Estimates, from a fitted model

For each compound: ML-estimated coefficient of thermal conductivity [W/(m K)]; ML-estimated θ_D [kelvins]; ML-estimated enthalpy of formation [eV/atom]; ML-estimated highest zone-center phonon frequency [meV]
Ag₆FeMn₃STe₆: 0.426 156 -0.29 31.6
CdKSb: 1.64 180 -0.46 18.8
KO₈SmW₂: 2.64 316 -2.7 115
ErBiO3: 1.51 287 -2.6 76.3
Gd₀.₉₈Sc₀.₀₂VO₄: 8.0 402 -3.2 109
F₁₀K₅Na₂Pr: 1.23 318 -3.3 51.3
Mn2BeGa: 15.4 448 -0.20 54.6
Mg0.29Zn0.71Se: 4.35 265 -1.0 36.8